Machine-learning estimates, not calculations

## P4/mmm TiAlN2(001) [rock salt (100)] on P41212 TeO2(101)
ML-r²SCAN+rVV10 results
remark: this method failed a lab check: work of separation
ideal work of separation: 2.03 J/m²

## BaCO3(101) (Pnma)/BiOBr(001) (P4/nmm) stack
ML-r²SCAN+rVV10 results
ideal work of separation: 0.24 J/m²

## C2/c Pd5B2(100) on P41212 SiO2(101)
ML-r²SCAN+rVV10 results
remark: this method failed a lab check: work of separation
ideal work of separation: 2.34 J/m²

## Ce(001) on Ti-ended Ti5Si3(0001) (Mn5Si3 structure)
ML-r²SCAN+rVV10 results
remark: this method has passed no lab check, and failed one on pairs that react
ideal work of separation: 2.71 J/m²

## Ag(001) on 4H-type SiC(11−20)
ML-r²SCAN+rVV10 results
remark: this method failed its lab check
ideal work of separation: 1.89 J/m²

## P63mc AlN(10-10) on P212121 GeF2(101)
ML-r²SCAN+rVV10 results
ideal work of separation: 2.15 J/m²

## V3Ge(100) (Pm-3n)/V2C(111) (Pbcn) stack
ML-r²SCAN+rVV10 results
ideal work of separation: 4.69 J/m²

## P-3m1 TiSe2(0001) on Pmmm KAuO2(001)
ML-r²SCAN+rVV10 results
remark: this method failed a lab check: work of separation
ideal work of separation: 0.33 J/m²

## P213 CoSi(100) on Pm-3m MgAg(100)
ML-r²SCAN+rVV10 results
ideal work of separation: 2.29 J/m²

## I4/mcm CoSn2(100) on Fm-3m Co2FeAl(110)
ML-r²SCAN+rVV10 results
ideal work of separation: 2.3 J/m²

## CoB(210) (Pnma)/Hf2Te(001) (C2/m) stack
ML-r²SCAN+rVV10 results
ideal work of separation: 2.02 J/m²

## Ag(111) on Mo2C(111)
ML-r²SCAN+rVV10 results
remark: this method has passed no lab check, and failed one on pairs that react
ideal work of separation: 2.33 J/m²